Machine-learning estimates, not calculations

With surrogate r2SCAN+rVV10, we obtain for TiSi2(001) (Fddd) on top of AlInAs2(100) [zincblende (110)] (remark: this method failed a lab check: work of separation) a work of separation per unit area of 1.52 J/m^2.
With surrogate r2SCAN+rVV10, we obtain for P63/mmc V2GaC(0001) on F-43m ZnS(111)B (remark: this method failed a lab check: work of separation) a work of separation per unit area of 3 J/m^2.